A fitted model's guesses for possibly hypothetical materials (not calculations):

monoclinic Cs₃GaSe₃ (C2/m, monoclinic) | ML-DFT (r2SCAN) | electronic part of the relative permittivity at the r²SCAN level: 3.8
triclinic C₁₀H₁₄Br₂CeSe₂O₂ (P1̄, triclinic) | ML-r2SCAN+rVV10 | ΔE_f: -0.4 eV atom⁻¹
La₃TaO₇(001) [Cmcm] on SrWO₄(001) [I4₁/a] | ML-r2SCAN+rVV10 (remark: this method failed a lab check) | interface separation energy: 1.1 J m⁻²
a-Al–Zn–O (29.1 at.% Al, 13.7 at.% Zn and 57.3 at.% O) | ML-r2SCAN with HSE06's shift (remark: a learned potential made the glass; this method failed a lab check) | estimated Tauc bandgap E_g: 4.1 eV
YB₄(100) [P4/mbm] on Ta₃N₅(110) [Cmcm] | ML-r2SCAN+rVV10 (remark: this method failed a lab check) | interface separation energy: 2.4 J m⁻²
orthorhombic InPRh₂ (Pnma, orthorhombic) | ML-DFT (r2SCAN) (remark: without LO-TO splitting) | highest optical phonon frequency at Γ: 399 cm⁻¹
Ba4Cu3AgH24Rh4 (Cm) | ML-hybrid DFT (HSE06) | ε_inf: 5.3
LaN (Fm-3m), (100) surface | ML-DFT (r2SCAN) | surface formation energy: 0.6 J m⁻²
amorphous CoYSiP alloy (atomic ratio Co:Y:Si:P = 64:4:9:23) | ML-DFT (r2SCAN) (remark: a learned potential made the glass) | mass density: 7.3 g/cm3
trigonal Au₆GaLa₂ (P3̄m1, trigonal), (101̄0)-oriented surface | an ML model of the study of adsorption in HSE06+D4 (starting from r2SCAN's structures) | adsorption energy E_ads of OH calculated using HSE06 with the D4 dispersion correction: -1.0 eV
monoclinic RbVF₄·2H₂O (C2/c, monoclinic), T = 300 K | ML-r2SCAN+U | isotopically pure κ_ph: 1.1 W/m-K
YSi on CdZnTe₂(110) | ML-DFT (r2SCAN) | specific interfacial energy: -0.2 J m⁻²
SrPb2BiAuS5 (Cm) | ML-DFT (r2SCAN) | ΔE_f: -0.8 eV atom⁻¹
triclinic Cd₅Ga₃In₂O₂₅Sb₅ (P1̄, triclinic) | ML-DFT (r2SCAN) | estimated band gap: 1.8 eV
CaHBr(001) [P4/nmm] grown on HfO₂(010) [Pbca] | ML-r2SCAN+rVV10 with HSE06 band edges | valence band offset (CaHBr relative to HfO₂): 1.0 eV
LaZn₅ on CdZnTe₂(110) | ML-DFT (r2SCAN) | specific interfacial energy: 0.2 J m⁻²
KMnO4 (P21/c) | ML-r2SCAN+rVV10 | B_0: 22 GPa
AlTi₄N₃(0001) [P6₃/mmc] on PdS(001) [P4₂/m] | ML-r2SCAN+rVV10 (remark: this method failed a lab check) | interface separation energy: 4.3 J m⁻²
hexagonal CoO₄PbSi (P6₃, hexagonal) | ML-r2SCAN+U | ΔE_f: -2.1 eV atom⁻¹
Cu(111) on La2SiO5(100) (X1 oxyorthosilicate structure) | ML-r2SCAN+rVV10 with HSE06 band edges | electron Schottky barrier: 2.9 eV
Y6WO12 (R-3) | ML-DFT (r2SCAN) | hole eff. mass: 4 m0
cubic Ac₃Al₅Te₁₂ (Ia3̄d, cubic) | ML-hybrid DFT (HSE06) | estimated band gap: 1.5 eV
BL LaAlI | ML-r2SCAN+rVV10 (remark: this method failed a lab check) | separation work: 0.24 J m⁻²
Sn(101)–single-layer GeSe interface | ML-r2SCAN+rVV10 with HSE06 band edges (remark: this method failed a lab check) | electron Schottky barrier: 0.9 eV